Every entry in this file is a machine-learned estimate of what the listed functional would return, not a calculated or measured result. Some random noise has been added.

The defect-pair binding energy that ML-estimated HSE06 assigns to the 1NN complex of one Mn atom in place of a host Si atom with the Co-on-Si substitution in SiGe (remark: all defects neutral) is 0.29 eV.
For the total complex binding energy (summed formation energies of the neutral constituents minus that of the neutral cluster) for the vacancy-centred N2ZnV cluster in germanium, the ML-estimated HSE06 value is 4.3 eV.
For a vacancy with one As on neighbouring lattice sites in silicon after capturing a single S interstitial, the ML-estimated HSE06 sequential binding energy (energy with which the preformed neutral cluster holds one further neutral interstitial) is 4.98 eV.
For the defect in silicon made by adding the Cr interstitial to a vacancy decorated with two Ga on adjacent substitutional sites, the ML-estimated HSE06 incremental binding energy (separate cluster and interstitial minus the combined complex, all neutral) is about 2.0 eV.
As for the Ta_i defect bound to a vacant site bordered by one Sn in substitutional positions in silicon, the trap binding energy (last interstitial only, all species neutral, positive if trapped) with ML-estimated HSE06 comes out at 2.53 eV.
If ML-estimated HSE06 is used for a vacant site bordered by two Si in substitutional positions in Ge (Fd-3m) with F at an interstitial site attached, the resulting interstitial trapping energy (energy before capture minus energy after, neutral charge states throughout) is 2.6 eV.
Q: What is the ML-estimated HSE06 binding energy (energy released when two neutral defects form a neutral pair) for SiGe, ordered as zinc blende (the real alloy is random) containing Mn occupying one Si site and In on the Ge sublattice as nearest neighbours? A: 0.30 eV.
For the first-neighbour pair formed by S occupying one Ge site and substitutional F on the Ge site in SiGe, ordered as zinc blende (the real alloy is random), the binding energy (separated minus paired, all defects neutral) expected from ML-estimated HSE06 is about 2.06 eV.
The ML-estimated HSE06 functional places the pair binding strength (energy by which the neutral pair lies below its separate neutral constituents) for SiGe containing S occupying one Si site and Ag at an interstitial site as nearest neighbours at 0.8 eV.
For reference, the ML-estimated HSE06 pair binding strength (energy by which the neutral pair lies below its separate neutral constituents) for a defect pair in Ge with interstitial N next to In on the Ge sublattice is 0.8 eV.
The association energy (energy released on pairing, with all species neutral) that ML-estimated HSE06 assigns to the nearest-neighbour configuration of one Au atom in place of a host Ge atom and one Cd atom in place of a host Ge atom in SiGe (F-43m) is 0.77 eV.
For the first-neighbour pair formed by one W atom in place of a host Si atom and Ba occupying one Si site in SiGe, we find the ML-estimated HSE06 neutral-pair binding energy (positive when the pair is more stable than its separate neutral parts) to be 0.7 eV.
If ML-estimated HSE06 is used for interstitial Na trapped by a monovacancy with four Be substituted in its first shell in Si, the resulting trap binding energy (last interstitial only, all species neutral, positive if trapped) is 3.2 eV.
Going by ML-estimated HSE06, the incremental binding energy (separate cluster and interstitial minus the combined complex, all neutral) for the defect in germanium made by adding one Ni atom in an interstitial position to a dopant-vacancy complex of composition SeV should be 3.1 eV.
The ML-estimated HSE06 result for the association energy (energy released on pairing, with all species neutral) of the Co_Si substitutional defect in the first coordination shell of a substitutional Li atom in Si (Fd-3m) is 1.6 eV.
